Crystal & Symmetry & Method & Birefringence δ \\
\hline
triclinic Li$_2$GeH$_8$C$_5$O$_5$ & P$\bar{1}$, no. 2 & ML-hybrid DFT (HSE06) & 0.111 \\
monoclinic TmScO$_3$ & Pm, no. 6 & ML-r²SCANh, of the electrons alone, at long wavelengths & 0.067 \\
Li8Ga6Ti6TaNb9O50 & P1 & ML-r²SCAN, of the electrons alone, at long wavelengths & 0.099 \\
monoclinic NaCrGe$_2$O$_6$ & C2/c, no. 15 & ML-r²SCAN+U and HSE06 & 0.043 \\
rhombohedral Zn$_2$ScSbO$_6$ & R3, no. 146 & ML-DFT (r2SCAN) & 0.031 \\
K3ScV2S8 & P-3m1 & ML-DFT (r2SCAN) & 0.281 \\
HgIr2Se4 & Fd-3m & ML-DFT (r2SCAN) & 0.000 \\
orthorhombic K$_2$SiO$_3$ & Cmcm, no. 63 & ML-hybrid DFT (HSE06) & 0.020 \\
orthorhombic SrCaMnS$_3$ & Cmcm, no. 63 & ML-r²SCAN+rVV10 and PBEsol+U & 0.070 \\
rhombohedral Fe$_7$CrMo$_{12}$O$_{48}$ & R3, no. 146 & ML-r²SCAN+U and HSE06 & 0.021 \\
rhombohedral Nb$_3$Ir(PO$_4$)$_6$ & R3, no. 146 & ML-DFT (r2SCAN) & 0.028 \\
orthorhombic RbEuBr$_3$ & Pnma, no. 62 & ML-r²SCAN+rVV10 and HSE06 & 0.009 \\
LaY3Si6N12 & R-3c & ML-DFT (r2SCAN) & 0.029 \\
monoclinic Cs$_4$U$_3$Hf$_4$O$_{17}$ & Cm, no. 8 & ML-hybrid DFT (HSE06) & 0.092 \\
monoclinic MnHo$_2$S$_4$O$_{16}$ & P2$_1$/c, no. 14 & ML-hybrid DFT (HSE06) & 0.026 \\
triclinic ScMnO$_3$ & P$\bar{1}$, no. 2 & ML-hybrid DFT (HSE06) & 0.242 \\
tetragonal FrO & I4/mmm, no. 139 & ML-PBE0, of the electrons alone, at long wavelengths & 0.058 \\
rhombohedral AlNb$_3$(PO$_4$)$_6$ & R3, no. 146 & ML-hybrid DFT (HSE06) & 0.024 \\
tetragonal BaY$_2$MnS$_5$ & I4/mcm, no. 140 & ML-r²SCAN and PBEsol+U & 0.040 \\
monoclinic MgTi$_2$Se$_5$ & C2/c, no. 15 & ML-hybrid DFT (HSE06) & 0.735 \\
Sr6Al5Si5N5O16 & P-31m & ML-hybrid DFT (HSE06) & 0.019 \\
orthorhombic CaSm$_2$Se$_4$ & Pnma, no. 62 & ML-DFT (r2SCAN) & 0.105 \\
monoclinic Si$_2$S$_5$ & C2/m, no. 12 & ML-hybrid DFT (HSE06) & 0.527 \\
CaNiP2O7 & P-1 & ML-hybrid DFT (HSE06) & 0.037 \\
triclinic KAlSi$_3$O$_8$ & P$\bar{1}$, no. 2 & ML-hybrid DFT (HSE06) & 0.010 \\
rhombohedral LiCoS$_2$ & R$\bar{3}$m, no. 166 & ML-hybrid DFT (HSE06) & 0.779 \\
tetragonal RaCaS$_2$O$_4$ & I4/mmm, no. 139 & ML-r²SCAN, of the electrons alone, at long wavelengths & 0.073 \\
triclinic Bi$_{14}$MoS$_{24}$ & P1, no. 1 & ML-r²SCAN, of the electrons alone, at long wavelengths & 0.178 \\
tetragonal Ca$_4$Ti$_3$O$_{10}$ & I4/mmm, no. 139 & ML-hybrid DFT (HSE06) & 0.019 \\
trigonal Ba$_3$S$_2$Se & P$\bar{3}$m1, no. 164 & ML-r²SCAN and r²SCAN+rVV10 & 0.003 \\
monoclinic Y$_2$MgSnO$_6$ & C2/m, no. 12 & ML-r²SCAN, of the electrons alone, at long wavelengths & 0.070 \\
monoclinic Pr(HF)(AlF$_4$)$_2$F & P2$_1$/m, no. 11 & ML-DFT (r2SCAN) & 0.016 \\